Approximate values from a learned model for known or invented materials (not first-principles results):

ML-r2SCAN predicts that a neutral missing fluorine atom in Ba1 F2 Se6 Y2 Zn3 (P-3) (under fluorine-rich conditions) has an E_f of 6.44 eV.
ML-r2SCAN gives Rh3Al on top of a-ZrO2 (remark: a learned potential made the glass; this method failed a lab check) an EWF of 4.48 eV.
ML-r2SCAN gives Ge2 Mg3 Si4 Y6 (P4/mbm) an unscreened plasma frequency of 1.99 eV.
ML-r²SCAN+rVV10 gives F8 Hf1 Pb2 (C2/m) (remark: without LO-TO splitting) a highest-frequency Γ mode without LO–TO splitting of 551 cm-1.
ML-r2SCAN predicts that a (102)-oriented O1 P1 Y1 Zn1 surface (P4/nmm) has an IP of 3.96 eV.
ML-RPBE gives a (001)-oriented Ba1 Cu2 P2 S6 surface (P-1) a ΔE_H (RPBE) of 1.28 eV.
ML-r²SCAN+rVV10 predicts that La2O2S(01-11)/Si(110) (remark: this method failed a lab check) has an ideal work of separation (W_sep) of 1.20 J m⁻².
ML-r²SCAN, quasi-harmonic to first order gives B2 Sc1 Ta2 (Pc) a direction-averaged linear expansion coefficient αL(300 K) computed with the r2SCAN functional of 5.8 ppm/K.
an ML model of a dielectric-dependent hybrid+SOC predicts that the junction between LaScO3 and BaTiO3 on PbSn0.5Ti0.5O3(001) (remark: this method failed a lab check) has a valence-band offset (LaScO3 minus BaTiO3) of -0.25 eV.
ML-r²SCAN+rVV10 predicts that Au1 Ba1 Mg1 Si1 (F-43m) has a ΔEf of -0.34 eV atom⁻¹.
ML-r²SCAN+rVV10 predicts that Ti0.17As0.37Sb0.22Te0.24 glass (remark: a learned potential made the glass) has a Young modulus of 35.0 GPa.
ML-HSE06 gives Ac5Sb4F3 (C2) a predicted band gap of 0.63 eV.
ML-r²SCAN+rVV10 with HSE06 band edges gives Ima2 Sr2In2O5(100) on R-3m KLuS2(0001) a valence-band offset (Sr2In2O5 minus KLuS2) of 0.10 eV.
ML-r²SCAN+rVV10 with HSE06 band edges gives Fm-3m ScN(100) on Fd-3m Ge(110) a valence-band offset (ScN minus Ge) of -0.70 eV.
ML-r²SCAN+rVV10 gives a film of Nb(110) on scheelite-structured CaWO4(112) (remark: this method failed a lab check) a separation work of 1.51 J m⁻².
ML-r2SCAN predicts that CaAl2SiN4 (Pc) has a static dielectric constant ε0 of 9.9.
ML-r²SCAN+rVV10 gives CsHg5Cl11 in bilayer form (remark: this method failed a lab check) a work of adhesion (Wad) of 0.375 J m⁻².
ML-PBEsol+SOC predicts that Pt3 Zn7 (Im-3m) has an electron-phonon resistivity at 300 K of 13.7 μΩ cm.
ML-r²SCAN+rVV10 with HSE06 band edges gives monolayer MoTe2 on NiAl(110) (remark: this method failed a lab check) an Ec − EF at the interface of 0.54 eV.
ML-r²SCAN+rVV10 with HSE06 band edges predicts that a missing arsenic atom in As2 Ba1 Mg2 (P-3m1) (at the chemical potential limit most favorable to the defect) (remark: further charges may be stable) has a formation energy for EF in the middle of the band gap of 0.89 eV.
ML-r²SCAN+U gives SrNi3O6 (C2/m) an electron band mass of 2.10 mₑ.
ML-r2SCAN predicts that a (100)-oriented Al1 Nb1 Rh2 surface (P4/mmm) has a workfunction of 4.08 eV.
ML-r²SCAN with HSE06 band edges gives hydrogen substituting for oxygen in Be3 Mo3 O14 Si1 (P-1) (at the chemical potential limit most favorable to the defect) (remark: further charges may be stable) a formation energy for EF in the middle of the band gap of 1.29 eV.
ML-r²SCAN+rVV10 predicts that a film of Cr(110) on zircon-structured YVO4(100) (remark: this method failed a lab check) has a separation work of 1.51 J m⁻².